According to ML-r²SCAN+rVV10, ZnAuTe2 (space group I-42d) has a free-carrier plasma frequency of 3.6 eV.
According to ML-r²SCAN, SrCaAl6Pd4 (space group #139) has a free-carrier plasma frequency of 4.5 eV.
According to ML-r²SCAN, ZnGeB4Ru11Rh (space group #8) has a free-carrier plasma frequency of 3.0 eV.
According to ML-r²SCAN, Ni8Sb3Te2S2F3 (space group #139) has a free-carrier plasma frequency of 3.2 eV.
According to ML-r²SCAN, Ta2Ni3Rh3 (space group #38) has a free-carrier plasma frequency of 3.2 eV.
According to ML-r²SCAN+rVV10, SrScRh3Sn2 (space group #129) has a free-carrier plasma frequency of 3.0 eV.
According to ML-r²SCAN, Zr5Zn2FeCu (space group #123) has a free-carrier plasma frequency of 2.9 eV.
At the ML-r²SCAN level, U2Fe2Al (space group P4/mbm) shows a free-carrier plasma frequency of 2.8 eV.
According to ML-r²SCAN+rVV10, RuO3 (space group #62) has a free-carrier plasma frequency of 2.7 eV.
At the ML-r²SCAN level, Sr2CaMg2Ag3N6 (space group #157) shows a free-carrier plasma frequency of 2.5 eV.
At the ML-r²SCAN level, BaCoZnGa2 (space group P4/mmm) shows a free-carrier plasma frequency of 2.3 eV.
At the ML-r²SCAN+D4, from the Fermi surface level, Pd2Ag2Al (space group #139) shows an average unscreened plasma frequency of 6.8 eV.
At the ML-r²SCAN level, Y2Mg3Cu (space group R-3m) shows a free-carrier plasma frequency of 3.9 eV.
At the ML-r²SCAN+rVV10, from the Fermi surface level, PtZnTe4 (space group #164) shows an average unscreened plasma frequency of 3.9 eV.
According to ML-r²SCAN, Co8Sn2Ge (space group C2/m) has a free-carrier plasma frequency of 4.4 eV.
At the ML-r²SCAN level, Mg4SbAsAu4 (space group #127) shows a free-carrier plasma frequency of 5.4 eV.